Machine-learning estimates, not calculations

estimated r2SCAN meta-GGA gives interstitial germanium (Ge_i) diffusion in zincblende boron nitride (q=0) a migration barrier of 1.75 eV.

estimated HSE06 hybrid DFT gives gallium replacing tin complexed with chlorine at an interstitial site in tetragonal rutile tin dioxide an association energy (positive = bound) for Fermi energy at the conduction band edge of 0.99 eV.

ML-predicted HSE06 hybrid DFT predicts that copper at an interstitial site complexed with fluorine at an interstitial site in m-hafnium oxide has an association energy (positive = bound) for neutral defects of 4.36 eV.

estimated HSE06 hybrid DFT predicts that silver replacing silicon complexed with a missing nitrogen atom in sinoite (disilicon dinitride oxide) has an association energy (positive = bound) for Ag_Si^• + v_N^• ⇌ (Ag_Si–v_N)^•• of 3.73 eV.